Machine-learning estimates, not calculations

Q: What does estimated HSE06 give for the carbon-tungsten pair (C_Al–W_Al) in wurtzite AlN (remark: shallow levels aren't counted)?
A: The (0/-) acceptor level above the valence band is 4.24 eV.

Task: estimate the surrogate HSE06 result for the barium-sulfur pair (Ba_Zr–S_O) in monoclinic ZrO2 (remark: shallow levels aren't counted).
Answer: (0/2-) transition level above the valence band 2.55 eV

Q: What does surrogate HSE06 give for In on Ge's site next to Mg on Ge's site in diamond-cubic Ge (space group Fd-3m) (remark: shallow levels aren't counted)?
A: The (0/-) acceptor level above the valence band is 0.02 eV.

Task: estimate the estimated HSE06 result for the magnesium-sodium pair (Mg_Zr–Na_Zr) in ZrHfO4 (space group Pc) (an ordered alloy) (remark: shallow levels aren't counted).
Answer: (0/-) acceptor level above the valence band 0.94 eV

Task: estimate the surrogate HSE06 result for the iron-hafnium pair (Fe_Si–Hf_Si) in β-Si3N4 (space group P63/m) (remark: shallow levels aren't counted).
Answer: (0/-) acceptor level above the valence band 1.26 eV

Q: What does ML-HSE06 give for the vacancy-cobalt pair (V_W–Co_i) in 2H-WSe2 (remark: shallow levels aren't counted)?
A: The (0/-) acceptor level above the valence band is 0.42 eV.

Task: estimate the ML-estimated HSE06 result for the sodium-scandium pair (Na_C–Sc_C) in 4H-SiC (remark: shallow levels aren't counted).
Answer: (+/0) donor level above the valence band 1.26 eV

Task: estimate the ML-predicted HSE06 result for the calcium-molybdenum pair (Ca_Al–Mo_Al) in alpha-Al2O3 (space group R-3c) (remark: shallow levels aren't counted).
Answer: (+/0) donor level above the valence band 3.12 eV

Q: What does estimated HSE06 give for the tungsten-carbon pair (W_Hf–C_i) in monoclinic HfO2 (remark: shallow levels aren't counted)?
A: The (4+/2+) transition level above the valence band is 2.43 eV.

Task: estimate the ML-HSE06 result for the niobium-vacancy pair (Nb_Si–V_O) in quartz (SiO2) (space group P3221) (remark: shallow levels aren't counted).
Answer: (+/0) donor level above the valence band 4.33 eV

Task: estimate the surrogate HSE06 result for the barium-manganese pair (Ba_Si–Mn_i) in Si2N2O (space group Cmc21) (remark: shallow levels aren't counted).
Answer: (+/0) donor level above the valence band 2.07 eV

Task: estimate the surrogate HSE06 result for the oxygen-vacancy pair (O_As–V_As) in CuAu-I ordered GaInAs2 (space group P-4m2) (an ordered alloy) (remark: shallow levels aren't counted).
Answer: (2+/0) transition level above the valence band 0.5 eV

Task: estimate the ML-estimated HSE06 result for the arsenic-zinc pair (As_O–Zn_i) in zincite (ZnO) (remark: shallow levels aren't counted).
Answer: (3+/2+) triple donor level above the valence band 0.02 eV

Q: What does estimated HSE06 give for the zinc-oxygen pair (Zn_Ga–O_i) in monoclinic Ga2O3 (remark: shallow levels aren't counted)?
A: The (0/-) acceptor level above the valence band is 2.09 eV.

Task: estimate the ML-HSE06 result for Be on Sc's site next to C on Sc's site in cubic Sc2O3 (space group Ia-3) (remark: shallow levels aren't counted).
Answer: (0/2-) transition level above the valence band 4.36 eV

Q: What does ML-HSE06 give for F on O's site next to Si on O's site in bixbyite In2O3 (space group Ia-3) (remark: shallow levels aren't counted)?
A: The (3+/+) transition level above the valence band is 1.83 eV.

Q: What does ML-HSE06 give for the lithium-tantalum pair (Li_Mo–Ta_Mo) in molybdenite (MoS2) (space group P63/mmc) (remark: shallow levels aren't counted)?
A: The (0/-) acceptor level above the valence band is 0.22 eV.

Q: What does ML-HSE06 give for As on O's site next to interstitial Cl in rutile SnO2 (space group P42/mnm) (remark: shallow levels aren't counted)?
A: The (6+/4+) transition level above the valence band is 0.7 eV.

Task: estimate the ML-predicted HSE06 result for the boron-lanthanum pair (B_Ga–La_Ga) in ZnGaInO4 (space group P2/m) (an ordered alloy) (remark: shallow levels aren't counted).
Answer: (2+/+) double donor level above the valence band 0.07 eV

Task: estimate the surrogate HSE06 result for Ca on Ga's site next to Sc on Ga's site in wurtzite GaN (space group P63mc) (remark: shallow levels aren't counted).
Answer: (+/0) donor level above the valence band 0.07 eV

Q: What does ML-HSE06 give for the iron-nitrogen pair (Fe_Mg–N_i) in rock-salt MgO (remark: shallow levels aren't counted)?
A: The (2+/+) double donor level above the valence band is 1.42 eV.

Task: estimate the ML-estimated HSE06 result for Ge on Y's site next to interstitial Cl in cubic Y2O3 (space group Ia-3) (remark: shallow levels aren't counted).
Answer: (3+/2+) triple donor level above the valence band 0.23 eV

Task: estimate the ML-estimated HSE06 result for As on Ga's site next to Hf on Ga's site in zinc-blende GaAs (space group F-43m) (remark: shallow levels aren't counted).
Answer: (3+/2+) triple donor level above the valence band 0.14 eV

Q: What does ML-predicted HSE06 give for the silver-boron pair (Ag_Sr–B_Sr) in tetragonal TiSrO3 (space group I4/mcm) (remark: shallow levels aren't counted)?
A: The (2+/+) double donor level above the valence band is 0.5 eV.

Q: What does ML-HSE06 give for the lithium-zinc pair (Li_Be–Zn_Be) in α-BeO (remark: shallow levels aren't counted)?
A: The (-/3-) transition level above the valence band is 8.95 eV.

Q: What does ML-HSE06 give for the boron-vacancy pair (B_C–V_C) in C (space group Fd-3m) (remark: shallow levels aren't counted)?
A: The (0/-) acceptor level above the valence band is 1.56 eV.

Task: estimate the ML-HSE06 result for the barium-niobium pair (Ba_Cd–Nb_Cd) in cubic CdTe (remark: shallow levels aren't counted).
Answer: (+/0) donor level above the valence band 1.42 eV

Q: What does ML-HSE06 give for the bismuth-vacancy pair (Bi_Ge–V_Si) in zinc-blende SiGe (space group F-43m) (an ordered alloy) (remark: shallow levels aren't counted)?
A: The (+/0) donor level above the valence band is 0.06 eV.

Task: estimate the ML-predicted HSE06 result for the beryllium-phosphorus pair (Be_Si–P_O) in hafnon (HfSiO4) (remark: shallow levels aren't counted).
Answer: (+/-) transition level above the valence band 3.27 eV

Q: What does ML-HSE06 give for the silver-vacancy pair (Ag_La–V_La) in hexagonal La2O3 (space group P-3m1) (remark: shallow levels aren't counted)?
A: The (3-/5-) transition level above the valence band is 1.98 eV.

Q: What does ML-HSE06 give for the manganese-nitrogen pair (Mn_Ga–N_i) in zinc-blende GaP (space group F-43m) (remark: shallow levels aren't counted)?
A: The (-/2-) double acceptor level above the valence band is 1.87 eV.

Q: What does surrogate HSE06 give for the arsenic-chromium pair (As_O–Cr_i) in argutite (GeO2) (remark: shallow levels aren't counted)?
A: The (+/0) donor level above the valence band is 3.2 eV.